Machine-learning estimates, not calculations

According to ML-predicted HSE06 hybrid DFT, Ti on Ga's site next to interstitial Be in β-Ga2O3 (C2/m) (remark: shallow levels aren't counted) has a transition level above valence band (+3/+2) of 2.74 eV.
According to ML-HSE06 hybrid DFT, an aluminum-site vacancy neighboring lithium on the aluminum site (V_{Al}–Li_{Al}) in 2H-AlN has a binding energy (positive if they attract) (Fermi level at mid-gap) of -0.95 eV.
At the estimated HSE06 hybrid DFT level, nitrogen at an interstitial site neighboring a substitutional rhenium impurity (N_{i}–Re_{Si}) in diamond cubic Si shows a binding energy (positive if they attract) (Fermi level at the valence band's top) of 0.89 eV.
According to ML-HSE06 hybrid DFT, Mn migration by the vacancy mechanism in GaP (F-43m) (zinc-blende, on Ga's site, paired with a vacancy of Ga, charge -2) has a migration barrier of 2.2 eV.
According to ML-predicted HSE06 hybrid DFT, Be on Ga's site next to interstitial Co in zinc-blende GaAs (F-43m) has a binding energy (positive if they attract) (between neutral defects) of 1.83 eV.
At the ML-HSE06 hybrid DFT level, Ti on C's site next to Zn on C's site in 4H-SiC (P63mc) shows a binding energy (positive if they attract) (Ti_C(0) + Zn_C(-1) → Ti_C–Zn_C(-1)) of 0.74 eV.
At the surrogate HSE06 hybrid DFT level, Se on O's site next to interstitial vanadium (V, which isn't a vacancy) in rutile SnO2 (P42/mnm) (remark: shallow levels aren't counted) shows a transition level below conduction band (+3/+2) of 0.84 eV.
At the ML-predicted HSE06 hybrid DFT level, nitrogen on the oxygen site neighboring manganese on the aluminum site (N_{O}–Mn_{Al}) in corundum (Al2O3) shows a binding energy (positive if they attract) (Mn_Al(+1) + N_O(0) → Mn_Al–N_O(+1)) of 1.01 eV.
At the ML-estimated HSE06 hybrid DFT level, silicon on the boron site neighboring hafnium on the boron site (Si_{B}–Hf_{B}) in c-BN shows a binding energy (positive if they attract) (Hf_B(-1) + Si_B(-1) → Hf_B–Si_B(-2)) of 1.61 eV.
According to ML-estimated HSE06 hybrid DFT, beryllium at an interstitial site neighboring tin on the gallium site (Be_{i}–Sn_{Ga}) in wurtzite GaN (P6_3mc) has a binding energy (positive if they attract) (Sn_Ga(+1) + Be_i(+2) → Sn_Ga–Be_i(+3)) of -1.06 eV.
According to estimated r2SCAN meta-GGA, Se migration by the vacancy mechanism in HfO2 (Pca21) (polar orthorhombic, on O's site, paired with a vacancy of O, charge +2) has a migration barrier of 1.99 eV.
At the ML-HSE06 hybrid DFT level, calcium on the molybdenum site neighboring silver on the molybdenum site (Ca_{Mo}–Ag_{Mo}) in 2H-MoS2 (P6_3/mmc) (remark: shallow levels aren't counted) shows a transition level above valence band (-1/-2) of 0.79 eV.
According to ML-predicted HSE06 hybrid DFT, selenium on the oxygen site neighboring cadmium on the silicon site (Se_{O}–Cd_{Si}) in ZrSiO4 (I4_1/amd) has a binding energy (positive if they attract) (between neutral defects) of 2.53 eV.
At the estimated r2SCAN meta-GGA level, N migration by the vacancy mechanism in ZnO (P63mc) (wurtzite, on O's site, paired with a vacancy of O, charge -1) shows a migration barrier of 2.68 eV.
At the surrogate r2SCAN meta-GGA level, As migration by the vacancy mechanism in CaF2 (Fm-3m) (fluorite-type, on F's site, paired with a vacancy of F, charge -1) shows a migration barrier of 2.25 eV.
At the surrogate HSE06 hybrid DFT level, Re on W's site next to interstitial Mn in 2H-WS2 (P63/mmc) (remark: shallow levels aren't counted) shows a transition level below conduction band (+2/+1) of 1.13 eV.
According to surrogate HSE06 hybrid DFT, migration of the chromium interstitial in C (Fd-3m) (diamond-cubic, 3+ charge state) has a migration barrier of 2.4 eV.
At the ML-HSE06 hybrid DFT level, beryllium at an interstitial site neighboring carbon on the silicon site (Be_{i}–C_{Si}) in α-quartz SiO2 (remark: shallow levels aren't counted) shows a transition level above valence band (0/-2) of 7.31 eV.
At the estimated HSE06 hybrid DFT level, Mg on Ga's site next to interstitial Li in zinc-blende GaSb (F-43m) shows a binding energy (positive if they attract) (Mg_Ga(-1) + Li_i(+1) → Mg_Ga–Li_i(0)) of 0.31 eV.
According to surrogate HSE06 hybrid DFT, sodium at an interstitial site neighboring hydrogen at an interstitial site (Na_{i}–H_{i}) in bixbyite In2O3 (Ia-3) has a binding energy (positive if they attract) (H_i(+1) + Na_i(+1) → H_i–Na_i(+2)) of -0.21 eV.
According to estimated r2SCAN meta-GGA, Zn migration by the vacancy mechanism in TiN (Fm-3m) (rock-salt, on N's site, paired with a vacancy of N) has a migration barrier of 3.5 eV.
According to estimated r2SCAN meta-GGA, migration of the iron interstitial in TiO2 (I4_1/amd) (anatase, neutral charge state) has a migration barrier of 0.84 eV.
At the ML-estimated HSE06 hybrid DFT level, C on Zn's site next to a vacancy of Te in ZnTe (F-43m) (remark: shallow levels aren't counted) shows a transition level above valence band (0/-2) of 1.89 eV.
According to ML-estimated HSE06 hybrid DFT, cobalt at an interstitial site neighboring tellurium on the oxygen site (Co_{i}–Te_{O}) in monoclinic ZrO2 has a binding energy (positive if they attract) (Te_O(+4) + Co_i(+3) → Te_O–Co_i(+7)) of -1.56 eV.